Within ML-r²SCAN, HfTiCu4Ni2 (P4/mmm) is found to have a shear-wave speed c_s of 2.37 km/s.
InCo2U2 (C2/m) was studied in ML-r²SCAN, where its maximum plasma frequency equals 2.14 eV.
Within ML-r²SCAN, PdVTa6 (I4/mmm) is found to have a predicted SOC-corrected band gap of 0.00 eV.
A B(Si) center in elemental silicon (Si) (Fd-3m) (growth conditions giving the lowest defect formation energy) was studied in ML-r2SCAN with HSE06 band edges (remark: further charges may be stable), where its E_f(q = +2, E_F = E_VBM) equals 2.29 eV.
Within ML-r²SCAN, Ni5As (C2/m) is found to have an elastic tensor component C66 of 94.3 GPa.
Within ML-r²SCAN, Ni2Ge9Mo10O44 (P2_1/c) is found to have a B/G of 1.88.
C9H17AgO3 (P21) was studied in ML-r2SCAN+rVV10 shifted to the HSE06 gap, where its long-wavelength refractive index equals 1.63.
Pd2GeO4 (Imma) was studied in ML-r2SCAN+U, where its hole density-of-states effective mass equals 1.84 mₑ.